Output of a DFT surrogate for real and hypothetical materials (not simulated directly):

ML-HSE06 with spin–orbit coupling run on junction between GaSb0.6875As0.3125 and Al0.375Ga0.625As0.9375Sb0.0625, coherently strained to (001)-oriented InP (remark: this method failed a lab check) finished: VBO (first layer relative to the second layer) = 0.56 eV
ML-r2SCAN run on In in the Al matrix (T = 900 K) finished: free energy of grain boundary segregation = -0.49 eV
ML-r2SCAN with HSE06 band edges run on monoclinic potassium barium oxide (K2Ba2O3) [P2_1, monoclinic], missing O atom (v_{O}) (remark: further charges may be stable) finished: (0/+) level relative to the valence band maximum = 2.90 eV
ML-r2SCAN run on Lu3O4At [P4/mmm] finished: bulk elastic modulus = 78 GPa
ML-r2SCAN+rVV10 run on a-Al0.62Zr0.23Si0.15O1.69 (remark: a learned potential made the glass) finished: elastic modulus = 133 GPa
ML-HSE06 on a learned potential's paths run on rhombohedral potassium titanium tungsten oxide (K2TiW3O12) [R-3m, rhombohedral], migration of the K vacancy, ion charge: 2, path: the easiest finished: E_m = 1.33 eV
an ML model of the study of a defect (r2SCAN+rVV10, against HSE06's band edges) run on rhombohedral As1 Sb3 Te6 [R-3m, rhombohedral], interstitial H atom (H_{i}) (remark: further charges may be stable) finished: E_form (mid-gap Fermi level, growth conditions favoring the defect) = 1.51 eV
ML-r2SCAN+rVV10 run on ferroelectric orthorhombic HfO2(100) with a cubic RbCl(100) overlayer (remark: this method failed a lab check) finished: separation work = 0.50 J m⁻²